Surrogate-model predictions

| crystal | symmetry | case | functional | result |
|---|---|---|---|---|
| bixbyite In2O3 | Ia-3, cubic | Si substitutional on In next to a Cl substitutional on O | surrogate HSE06 hybrid DFT | association energy (neutral defects, > 0 is attractive) -0.07 eV |
| C | Fd-3m | B on C's site next to interstitial H | ML-HSE06 hybrid DFT | association energy (B(C)′ + H(i)^{×} -> (B(C)-H(i))′, > 0 is attractive) -0.21 eV |